Machine-learning estimates, not calculations

We ran estimated HSE06 on Zn substituting for Ga paired with an extra Cr atom between lattice sites at nearest-neighbour distance in wurtzite GaN [P63mc] (remark: shallow levels aren't counted) and found that its E_C − ε(+2/+1) is 2.04 eV.
When the C_O-Cu_i complex in periclase (MgO) is calculated with estimated HSE06 (remark: shallow levels aren't counted), the depth of the +7/+6 level below the CBM is 6.28 eV.
We ran ML-predicted HSE06 on the S_O-Si_O pair in α-quartz GeO2 (remark: shallow levels aren't counted) and found that its transition level below conduction band (+2/+1) is 2.82 eV.
We ran ML-predicted HSE06 on the Be_Zr-Zr_i complex in monoclinic ZrO2 (remark: shallow levels aren't counted) and found that its distance of the 0/-1 level below the conduction band is 0.28 eV.
We ran ML-estimated HSE06 on a complex of a single Cd atom replacing Ga and substitutional S on the O site at nearest-neighbour separation in β-Ga2O3 (remark: shallow levels aren't counted) and found that its transition level below conduction band (+1/-1) is 2.17 eV.
We ran ML-HSE06 on the N_O-Cl_i complex in zircon-type HfSiO4 (remark: shallow levels aren't counted) and found that its CBM-referenced depth of ε(-1/-2) is 2.64 eV.
When Y at a Ca site beside a Re atom occupying a Ca site in fluorite CaF2 is calculated with ML-predicted HSE06 (remark: shallow levels aren't counted), the transition level below conduction band (+2/+1) is 3.24 eV.
We ran estimated HSE06 on a nearest-neighbor pair of an aluminum vacancy and lithium substituting for aluminum in α-Al2O3 (remark: shallow levels aren't counted) and found that its transition level below conduction band (-1/-2) is 6.27 eV.
We ran ML-estimated HSE06 on Mg at a site normally held by Al and Ba at a site normally held by Al on neighbouring sites in wurtzite AlN (remark: shallow levels aren't counted) and found that its 0/-1 level below the conduction band minimum is 4.13 eV.
We ran surrogate HSE06 on P at a site normally held by Se adjacent to the Be-on-W substitution in bulk 2H-WSe2 (remark: shallow levels aren't counted) and found that its transition level below conduction band (-1/-2) is 0.47 eV.
When a nearest-neighbor pair of tungsten in place of one indium atom and sulfur on the oxygen site in bixbyite In2O3 [Ia-3] is calculated with ML-predicted HSE06 (remark: shallow levels aren't counted), the E_C − ε(+7/+5) is 2.54 eV.
When substitutional yttrium on the boron sublattice beside magnesium substituting for boron in zinc-blende BN is calculated with ML-estimated HSE06 (remark: shallow levels aren't counted), the depth of the 0/-1 level below the CBM is 4.16 eV.
When a complex of La substituting for Ti and substitutional Sc on the Ti sublattice in rutile TiO2 is calculated with ML-estimated HSE06 (remark: shallow levels aren't counted), the +1/0 transition level relative to the CBM (downward) is 3 eV.
When a complex of Al substituting for Zn and a C_O substitution in wurtzite ZnO [P63mc] is calculated with ML-predicted HSE06 (remark: shallow levels aren't counted), the ε(+1/0) measured down from the conduction band edge is 1.34 eV.